Machine-learning estimates, not calculations

Formula  System  Theory  Hopping barrier for long-range diffusion [eV]
GaAs  O substituting As and migrating via a As vacancy in the +2 charge state, zinc-blende  surrogate r2SCAN  2.56